Neural-network predictions for materials that may not exist (not calculations).

We ran ML-r²SCAN+rVV10 with HSE06 band edges on NaLuS$_{2}$(10$\bar{1}$4) [R$\bar{3}$m] deposited on BN(111)A [F$\bar{4}$3m], fit 4 and found that its valence band offset of NaLuS$_{2}$ with respect to BN is 0.20 eV.

When the Co$_{3}$Ni$_{8}$Y(01$\bar{1}$8) surface [R3m] is calculated with ML-DFT (r2SCAN), the E$_{surf}$ is 2.12 J m⁻².

We ran ML-r²SCAN+rVV10 with HSE06 band edges on the ZrSiS/monolayer WSSe (Se side down) junction (remark: this method failed a lab check) and found that its n-type SBH is 1.56 eV.

When IrLa$_{2}$Pd$_{3}$Si$_{4}$ [P$\bar{4}$m2] is calculated with ML-DFT (r2SCAN), the elastic shear modulus is 59 GPa.

We ran ML-r²SCAN+rVV10 on the Bi$_{5}$Cu$_{2}$K$_{3}$S$_{10}$(100) surface [Pnnm] (from the bulk band edges) and found that its VBM depth below vacuum is 4.34 eV.

We ran ML-DFT (r2SCAN) on Cu8Ga2La [C2/m] and found that its predicted energy band gap is 0.00 eV.

When non-crystalline gallium zirconium oxynitride (Ga$_{0.9}$Zr$_{0.1}$O$_{1.186}$N$_{0.243}$) is calculated with ML-r²SCAN+rVV10 (remark: a learned potential made the glass), the formation energy per atom is -1.92 eV/atom.

When In substituting for Bi in Bi$_{3}$Hf$_{2}$Ir$_{6}$Sb$_{3}$Sc$_{4}$ [P2$_{1}$/m] (in the growth limit that most favours this defect) is calculated with ML-r²SCAN with HSE06 band edges (remark: further charges may be stable), the midgap formation energy is 0.02 eV.

We ran ML-DFT (r2SCAN) on Al$_{2}$La$_{3}$Zn [P4/mmm] and found that its B$_{0}$ is 50.1 GPa.

When ErH2 on ZnTe(001) is calculated with ML-r²SCAN with HSE06 band edges (remark: this method failed a lab check; 4f levels left out), the n-type SBH is 0.62 eV.

We ran ML-r²SCAN+D3 on non-crystalline Te$_{0.76}$Ga$_{0.18}$Ge$_{0.06}$ (remark: a learned potential made the glass) and found that its formation energy per atom is -0.07 eV/atom.

We ran ML-hybrid DFT (HSE06) on N substituting for O in Ca$_{3}$In$_{2}$O$_{12}$Si$_{3}$ [Ia$\bar{3}$d] (remark: further charges may be stable) and found that its ε(+/0) − E$_{v}$ is 1.90 eV.